Estimates from a network trained on simulations for known or invented materials:

1L WSSe (S side down)/aluminum (110) by ML-r2SCAN+rVV10 → unrelaxed work of adhesion 0.6 J m-2